Surrogate-model predictions

At the estimated HSE06 level, Nb replacing a Ga atom beside Hf on the Ga site in β-Ga2O3 shows a binding energy (attraction positive) for Hf_Ga(+1) + Nb_Ga(+1) → Hf_Ga–Nb_Ga(+2) of -0.28 eV. At the estimated HSE06 level, Ta substituting for Y in the first coordination shell of substitutional Si on the Y site in cubic Y2O3 shows a binding energy of the -1 complex of 0.92 eV. At the estimated HSE06 level, silver on the carbon site paired with arsenic substituting for carbon in diamond (remark: shallow levels aren't counted) shows a depth of the 0/-1 level below the CBM of 2.49 eV. At the ML-r2SCAN level, Sr hopping via vacancies in Ge (space group Fd-3m) (diamond-cubic, on Ge's site, paired with a vacancy of Ge, charge -2) shows a migration barrier of 2.03 eV. According to ML-predicted HSE06, S_O–V_O pair with charge +2 in SnO (tetragonal) has a migration barrier of 1.52 eV. According to surrogate HSE06, lithium at a silicon site paired with yttrium in place of one silicon atom in alpha-quartz SiO2 has a fixed-charge binding energy for Li_Si(-3) + Y_Si(-1) → Li_Si–Y_Si(-4) of -1.75 eV. According to ML-estimated HSE06, gallium substituting for aluminum next to lithium in place of one aluminum atom in rhombohedral perovskite LaAlO3 has a binding energy (positive if they attract) (Ga_Al(0) + Li_Al(0) → Ga_Al–Li_Al(0)) of 0.11 eV. According to estimated HSE06, a complex of a Mn_Ga substitution and an extra, interstitial cobalt atom in wurtzite GaN has an energy released by the reaction Mn_Ga(0) + Co_i(+2) → Mn_Ga–Co_i(+2) of 0.85 eV. At the ML-predicted HSE06 level, Co interstitial with charge +1 in CdTe (zinc-blende) shows a diffusion barrier of 0.51 eV. At the ML-estimated HSE06 level, a complex of phosphorus at a germanium site and a Se_Si substitution in zinc-blende SiGe (an ordered alloy) shows a binding energy evaluated at the valence band's top of -0.58 eV. According to surrogate HSE06, substitutional B on the Ga site paired with one Ga atom in place of a host Sb atom at nearest-neighbour distance in zinc-blende GaSb (remark: shallow levels aren't counted) has a transition level above valence band (0/-1) of 0.11 eV. At the ML-estimated HSE06 level, the O_C-Cu_i pair in 4H-SiC shows a charge-conserving binding energy for O_C(+2) + Cu_i(+1) → O_C–Cu_i(+3) of -0.93 eV. At the surrogate HSE06 level, F on Se's site next to interstitial Na in bulk 2H-WSe2 shows a complex binding energy for total charge 0 of 0.69 eV. According to ML-r2SCAN, N atom at an interstitial site carrying total charge -1 in SnO2 (rutile) has an energy barrier for diffusion (excluding formation) of 1.54 eV. At the ML-HSE06 level, the Ni_i defect adjacent to a single Al interstitial in alpha-Al2O3 (space group R-3c) (remark: shallow levels aren't counted) shows a E(+4/+3) − E_VBM of 2.59 eV. According to ML-predicted HSE06, substitutional Zn on the Sc sublattice paired with a N interstitial in cubic Sc2O3 (remark: shallow levels aren't counted) has a transition level above valence band (-2/-3) of 4.55 eV.